Estimates from a network trained on simulations for real and hypothetical materials.

| Compound | Space group | Method | Plasmonic quality −ε1/ε2 at 633 nm |
|---|---|---|---|
| LaIrGa6 | P4/mmm | ML-r2SCAN | 0.1 |
| trigonal Pd<sub>4</sub>VMg<sub>21</sub>La<sub>4</sub> | P3m1, trigonal | ML-r2SCAN | 0.8 |
| tetragonal ZnAu<sub>3</sub>Ba<sub>2</sub>Si<sub>4</sub> | P-4m2, tetragonal | ML-r2SCAN | 0.1 |
| tetragonal Ni<sub>2</sub>NbP<sub>2</sub> | I4/mmm, tetragonal | ML-r2SCAN | 0.0 |
| Pd3Bi2In | Cmc21 | ML-r2SCAN | 0.5 |
| hexagonal CaPd<sub>3</sub>Mg<sub>5</sub> | P6<sub>3</sub>/mcm, hexagonal | ML-r2SCAN | 1.8 |
| tetragonal TlRe<sub>2</sub>Ti<sub>3</sub> | P4/mmm, tetragonal | ML-r2SCAN | 0.0 |
| tetragonal Sn<sub>3</sub>Ru<sub>4</sub>Ti | I4/mmm, tetragonal | ML-r2SCAN | 0.0 |
| NpZr6Zn2 | C2/m | ML-r2SCAN | 0.1 |
| Y5ScTe6 | C2/m | ML-r2SCAN | 0.5 |
| orthorhombic AlPdZn | Pbcm, orthorhombic | ML-r2SCAN | 0.5 |
| orthorhombic Ag<sub>2</sub>Rh<sub>2</sub>Ca<sub>5</sub> | Cmce, orthorhombic | ML-r2SCAN | 0.2 |
| orthorhombic Mo<sub>5</sub>Ge | Cmmm, orthorhombic | ML-r2SCAN | 0.0 |
| orthorhombic Ca<sub>2</sub>PBi<sub>5</sub> | Cmmm, orthorhombic | ML-r2SCAN+rVV10 | 0.9 |
| tetragonal Rh<sub>12</sub>OsIrSc<sub>2</sub> | P4/mmm, tetragonal | ML-r2SCAN | 0.6 |
| Zr4GeC2Si | P-6m2 | ML-r2SCAN | 0.0 |